Q: What does ML-DD-RSH-CAM give for Br vacancy in Ru3SBr7 (P3m1) (remark: further charges may be stable)?
A: The transition level above valence band (+1/0) is 0.92 eV.

Task: estimate the ML-DD-r²SCANH with spin-orbit coupling result for N3NbO2Ti2 (Cmcm, orthorhombic).
Answer: predicted band gap 2.12 eV

Task: estimate the ML-hybrid DFT (HSE06) result for ScH3 (P-3c1).
Answer: predicted band gap 0.00 eV

Task: estimate the ML-r²SCAN+rVV10 result for Pb(111) on CaTiO3(100) (orthorhombic perovskite structure) (remark: this method failed a lab check).
Answer: work of separation 0.48 J/m²

Q: What does ML-r²SCAN+D3 give for non-crystalline Se55Te45 (remark: a learned potential made the glass)?
A: The formation energy is 0.08 eV/atom.

Task: estimate the ML-DFT (r2SCAN) result for amorphous Si61Y32Ti7 oxynitride with 13% N (remark: a learned potential made the glass).
Answer: formation energy -2.95 eV/atom

Q: What does ML-DFT-PBEsol give for B3Cd2Ti2 (Cmcm, orthorhombic)?
A: The bulk modulus is 142 GPa.

Q: What does ML-r²SCAN+rVV10 give for the gold–tantalum anti-site defect pair in AuRhTa (Imm2, orthorhombic) (charge: 0)?
A: The energy to exchange two nearby atoms is 1.65 eV.